Output of a DFT surrogate for real and hypothetical materials

We ran ML-HSE on SrCo3 (R-3m) and found that its estimated band gap is 0.00 eV.
When C9H9SO4 (No. 2) is calculated with ML-HSE, the estimated band gap is 3.46 eV.
When Rb6PbBr8 (No. 167) is calculated with ML-HSE, the estimated band gap is 4.84 eV.
We ran ML-HSE on Si7P (No. 215) and found that its estimated band gap is 0.38 eV.
We ran ML-HSE on Li3TcCl8 (No. 21) and found that its estimated band gap is 1.04 eV.
We ran ML-HSE on Ag2ZrSe3 (C2/m) and found that its estimated band gap is 1.45 eV.
We ran ML-HSE on GaMo3S6 (Imm2) and found that its estimated band gap is 1.18 eV.
We ran ML-HSE on AgVCl6 (P1) and found that its estimated band gap is 1.28 eV.